Compound, Space group, System, Functional, Valence band maximum below the vacuum level [eV]
sodium plumbate(100) slab, C2/m, from the bulk band edges, ML-DFT-HSE06, 6.01
CsAsIF3(100) slab, C2/m, from the bulk band edges, ML-DFT-HSE06, 6.13
Sr3Sc2O6(111) slab, I4/mmm, from the bulk band edges, ML-DFT-r2SCAN, 4.12
Na4In3NpS8(01-12) slab, R-3m, from the bulk band edges, ML-DFT-HSE06, 5.11